Machine-learning estimates (not calculations).

[ML-DFT (r2SCAN)] Sn7VO16 [No. 160], at a temperature of 300 K: isotopically pure lattice thermal conductivity = 12.9 W/(m K)
[ML-DFT (r2SCAN)] Cs4CdSn2HgTe8 [No. 2]: mean lattice thermal conductivity with one isotope of each element at 300 K by the Boltzmann equation in r2SCAN = 0.240 W/(m K)
[ML-DFT (r2SCAN)] Rb7Cu7SnTe9 [No. 12], at a temperature of 300 K: isotopically pure lattice thermal conductivity = 0.49 W/(m K)
[ML-r²SCAN+U] V3SiB6O12NI [No. 120], at a temperature of 300 K: isotopically pure lattice thermal conductivity = 11.6 W/(m K)